Machine-learning estimates, not calculations

| Formula | Space group | System | Theory | Result |
|---|---|---|---|---|
| monoclinic ZrO$_2$ | P2$_1$/c, no. 14 | As$_{Zr}$-W$_{Zr}$ pair | ML-DFT-HSE06 | E$_{bind}$ for Fermi level in the middle of the gap (> 0 is attractive) 0.2 eV |
| diamond cubic Si | Fd-3m | N on Si's site next to Pd on Si's site | ML-DFT-HSE06 | E$_{bind}$ for (N$_{Si}$-Pd$_{Si}$)$^{-}$ formed from N$_{Si}^{0}$ + Pd$_{Si}^{-}$ (> 0 is attractive) 1.78 eV |
| cubic In$_2$O$_3$ | - | C$_{O}$-S$_{O}$ pair | ML-predicted DFT-HSE06 | E$_{bind}$ for (C$_{O}$-S$_{O}$)$^{2+}$ formed from C$_{O}^{2+}$ + S$_{O}^{0}$ (> 0 is attractive) 0.86 eV |
| zinc blende GaAs | - | B$_{Ga}$-F$_{As}$ pair | surrogate DFT-HSE06 | E$_{bind}$ for (B$_{Ga}$-F$_{As}$)$^{0}$ formed from B$_{Ga}^{0}$ + F$_{As}^{0}$ (> 0 is attractive) 0.47 eV |
| HfSiO4 | I41/amd | Cl on O's site next to Sn on Hf's site | ML-DFT-HSE06 | E$_{bind}$ for (Cl$_{O}$-Sn$_{Hf}$)$^{+}$ formed from Cl$_{O}^{+}$ + Sn$_{Hf}^{0}$ (> 0 is attractive) 0.38 eV |
| diamond-cubic Ge | Fd$\bar{3}$m, no. 227 | Co$_{i}$-K$_{i}$ pair | ML-estimated DFT-HSE06 | E$_{bind}$ for (Co$_{i}$-K$_{i}$)$^{0}$ formed from Co$_{i}^{+}$ + K$_{i}^{+}$ + 2 e⁻ (> 0 is attractive) 0 eV |
| argutite (GeO$_2$) | - | C$_{O}$-Sc$_{Ge}$ pair | estimated DFT-HSE06 | E$_{bind}$ for neutral defects (> 0 is attractive) 1.76 eV |
| alpha-quartz SiO2 | P3221 | Al on Si's site next to N on O's site | estimated DFT-HSE06 | E$_{bind}$ for (Al$_{Si}$-N$_{O}$)$^{+}$ formed from Al$_{Si}^{0}$ + N$_{O}^{+}$ (> 0 is attractive) 1.93 eV |
| monoclinic HfO$_2$ | P2$_1$/c, no. 14 | Te$_{O}$-Vac$_{O}$ pair | surrogate DFT-HSE06 | E$_{bind}$ for neutral defects (> 0 is attractive) 1.02 eV |
| ZrSiO$_4$ | I4$_1$/amd, no. 141 | Na$_{Si}$-H$_{i}$ pair | surrogate DFT-HSE06 | E$_{bind}$ for neutral defects (> 0 is attractive) 5.94 eV |
| theta-Al2O3 | C2/m | interstitial H next to interstitial N | estimated DFT-HSE06 | E$_{bind}$ for neutral defects (> 0 is attractive) 4.23 eV |
| HfZrO4 | Pc | Cd on Hf's site next to S on O's site, an ordered alloy | ML-predicted DFT-HSE06 | E$_{bind}$ for (Cd$_{Hf}$-S$_{O}$)$^{4+}$ formed from Cd$_{Hf}^{2-}$ + S$_{O}^{6+}$ (> 0 is attractive) 3.82 eV |
| InGaZnO$_4$ | P2/m, no. 10 | Hf$_{In}$-Ta$_{Ga}$ pair, ordered mixed crystal | ML-estimated DFT-HSE06 | E$_{bind}$ for (Hf$_{In}$-Ta$_{Ga}$)$^{3+}$ formed from Hf$_{In}^{+}$ + Ta$_{Ga}^{2+}$ (> 0 is attractive) -0.3 eV |
| rutile TiO2 | P42/mnm | interstitial Be next to interstitial Cr | ML-estimated DFT-HSE06 | E$_{bind}$ for (Be$_{i}$-Cr$_{i}$)$^{6+}$ formed from Be$_{i}^{2+}$ + Cr$_{i}^{3+}$ + h⁺ (> 0 is attractive) -0.23 eV |
| rutile SnO2 | P42/mnm | P on Sn's site next to a vacancy of Sn | ML-estimated DFT-HSE06 | E$_{bind}$ for (P$_{Sn}$-Vac$_{Sn}$)$^{3-}$ formed from P$_{Sn}^{+}$ + Vac$_{Sn}^{4-}$ (> 0 is attractive) 2.42 eV |
| α-SnO | - | Ga$_{Sn}$-Mg$_{Sn}$ pair | ML-estimated DFT-HSE06 | E$_{bind}$ for (Ga$_{Sn}$-Mg$_{Sn}$)$^{+}$ formed from Ga$_{Sn}^{+}$ + Mg$_{Sn}^{0}$ (> 0 is attractive) 0.08 eV |
| zinc blende CdTe | - | Ca$_{Cd}$-In$_{Cd}$ pair | ML-DFT-HSE06 | E$_{bind}$ for neutral defects (> 0 is attractive) 0.04 eV |
| cubic yttrium(III) oxide | - | Mn replacing Y paired with Te replacing O | estimated DFT-HSE06 | E$_{bind}$ for (Mn$_{Y}$-Te$_{O}$)$^{5+}$ formed from Mn$_{Y}^{+}$ + Te$_{O}^{4+}$ (> 0 is attractive) 0.47 eV |
| alpha-GaN | - | complex formed by a gallium interstitial and a vanadium interstitial | ML-predicted DFT-HSE06 | E$_{bind}$ for Fermi level at the valence band maximum (> 0 is attractive) -2.92 eV |
| rhombohedral LaAlO3 | R-3c | Mn on Al's site next to interstitial F | ML-DFT-HSE06 | E$_{bind}$ for (Mn$_{Al}$-F$_{i}$)$^{3-}$ formed from Mn$_{Al}^{2-}$ + F$_{i}^{-}$ (> 0 is attractive) 0.15 eV |
| cubic Sc2O3 | Ia-3 | B on Sc's site next to interstitial Na | ML-estimated DFT-HSE06 | E$_{bind}$ for (B$_{Sc}$-Na$_{i}$)$^{2-}$ formed from B$_{Sc}^{2-}$ + Na$_{i}^{0}$ (> 0 is attractive) 1.53 eV |
| beta-Si$_3$N$_4$ | P6$_3$/m, no. 176 | Y$_{Si}$-Li$_{i}$ pair | estimated DFT-HSE06 | E$_{bind}$ for (Y$_{Si}$-Li$_{i}$)$^{0}$ formed from Y$_{Si}^{-}$ + Li$_{i}^{+}$ (> 0 is attractive) 0.99 eV |
| zinc blende AlAs | F$\bar{4}$3m, no. 216 | F$_{As}$-Fe$_{i}$ pair | ML-DFT-HSE06 | E$_{bind}$ for (F$_{As}$-Fe$_{i}$)$^{-}$ formed from F$_{As}^{-}$ + Fe$_{i}^{0}$ (> 0 is attractive) 1.16 eV |
| h-BN | - | Al$_{B}$-Lu$_{B}$ pair | ML-DFT-HSE06 | E$_{bind}$ for (Al$_{B}$-Lu$_{B}$)$^{+}$ formed from Al$_{B}^{0}$ + Lu$_{B}^{+}$ (> 0 is attractive) 0.66 eV |